Q: What does ML-DFT (r2SCAN) give for BiLa/a-SiO2 (remark: a learned potential made the glass; this method failed a lab check)?
A: The effective work function is 3.17 eV.

Q: What does ML-DFT (r2SCAN) give for crystalline Ti3WN4/a-HfO2 (remark: a learned potential made the glass; this method failed a lab check)?
A: The effective work function is 3.70 eV.

Q: What does ML-DFT (r2SCAN) give for crystalline Cu3Ta/a-Al2O3 (remark: a learned potential made the glass; this method failed a lab check)?
A: The effective work function is 4.11 eV.

Task: estimate the ML-DFT (r2SCAN) result for Al3Ca/a-HfSiO4 (remark: a learned potential made the glass; this method failed a lab check).
Answer: effective work function 3.66 eV

Q: What does ML-DFT (r2SCAN) give for IrPt on amorphous ZrO2 with 2 O/nm² between them (remark: a learned potential made the glass; this method failed a lab check)?
A: The effective work function is 5.29 eV.

Task: estimate the ML-DFT (r2SCAN) result for CaIr/a-SiO2 (remark: a learned potential made the glass; this method failed a lab check).
Answer: effective work function 3.03 eV

Task: estimate the ML-DFT (r2SCAN) result for crystalline Au3Pd/a-HfO2, with 4.5 O/nm² at the interface (remark: a learned potential made the glass; this method failed a lab check).
Answer: effective work function 6.38 eV

Task: estimate the ML-DFT (r2SCAN) result for ZrW on amorphous SiO2 (remark: a learned potential made the glass; this method failed a lab check).
Answer: effective work function 3.66 eV

Task: estimate the ML-DFT (r2SCAN) result for largely disordered PbTa/a-ZrO2 (remark: a learned potential made the glass; this method failed a lab check).
Answer: effective work function 3.93 eV

Q: What does ML-DFT (r2SCAN) give for Mo3In/a-HfO2, with 4.5 O/nm² at the interface (remark: a learned potential made the glass; this method failed a lab check)?
A: The effective work function is 4.44 eV.

Q: What does ML-DFT (r2SCAN) give for crystalline MoTaN2/a-Al2O3 (remark: a learned potential made the glass; this method failed a lab check)?
A: The effective work function is 4.86 eV.

Task: estimate the ML-DFT (r2SCAN) result for MgPt on amorphous HfSiO4 (remark: a learned potential made the glass; this method failed a lab check).
Answer: effective work function 3.95 eV

Q: What does ML-DFT (r2SCAN) give for crystalline Ta3W on amorphous Al2O3 (remark: a learned potential made the glass; this method failed a lab check)?
A: The effective work function is 4.07 eV.

Task: estimate the ML-DFT (r2SCAN) result for Ru3Sr/a-Al2O3, with 4.5 O/nm² at the interface (remark: a learned potential made the glass; this method failed a lab check).
Answer: effective work function 3.46 eV

Q: What does ML-DFT (r2SCAN) give for PbSi3/a-SiO2 (remark: a learned potential made the glass; this method failed a lab check)?
A: The effective work function is 4.06 eV.

Q: What does ML-DFT (r2SCAN) give for Ta3Ag/a-Al2O3 (remark: a learned potential made the glass; this method failed a lab check)?
A: The effective work function is 3.88 eV.